# Neural-network predictions for known or invented materials

## Ag3PtY4 in Pmm2, orthorhombic
ML-r²SCAN results
optical reflectivity R at 550 nm: 54.6 %

## AuSrMgGe in F-43m, cubic
ML-r²SCAN results
optical reflectivity R at 550 nm: 59.3 %

## ZrSb in P6_3/mmc, hexagonal
ML-r²SCAN results
optical reflectivity R at 550 nm: 43.6 %

## LaPt3 in Pm-3m
ML-r²SCAN results
optical reflectivity R at 550 nm: 55.3 %

## Cu4PdCa2Ge3 in P-4m2, tetragonal
ML-r²SCAN results
optical reflectivity R at 550 nm: 58.1 %

## Pt2ScBaSi in I-4m2, tetragonal
ML-r²SCAN results
optical reflectivity R at 550 nm: 43.2 %

## ZrSc2Si2 in P4/nmm
ML-r²SCAN results
optical reflectivity R at 550 nm: 48.8 %

## Sr3LaAl8Cu8 in P-3
ML-r²SCAN results
optical reflectivity R at 550 nm: 59.2 %

## InZn6Ti5 in Immm, orthorhombic
ML-r²SCAN results
optical reflectivity R at 550 nm: 50.3 %

## Ta4Ni2Si3C3 in C2/c, monoclinic
ML-r²SCAN results
optical reflectivity R at 550 nm: 48.5 %

## Ti5Te3 in I4/mcm, tetragonal
ML-r²SCAN results
optical reflectivity R at 550 nm: 47.5 %

## Ge2Ga7 in P-31m, trigonal
ML-r²SCAN results
optical reflectivity R at 550 nm: 81.4 %